Surrogate-model predictions

MgO in Fm-3m, complex of Li replacing a Mg atom and interstitial O; ML-HSE06 (remark: shallow levels aren't counted); transition level above valence band (+2/+1) 0.07 eV
Hf0.5Zr0.5O2 in hafnia's polar orthorhombic form, with Hf and Zr in alternate (001) planes, 1NN complex of the Ta_Hf substitutional defect with the Zr_i defect; estimated HSE06 (remark: shallow levels aren't counted); transition level above valence band (-2/-3) 5.14 eV
cubic Sc2O3 in Ia-3, complex of interstitial C and a single Mn interstitial at nearest-neighbour separation; ML-estimated HSE06 (remark: shallow levels aren't counted); transition level above valence band (+6/+5) 1.76 eV
o-HfO2 in Pca21, F replacing an O atom next to Nb on the Hf site; estimated HSE06 (remark: shallow levels aren't counted); -2/-3 thermodynamic level (from VBM) 5.53 eV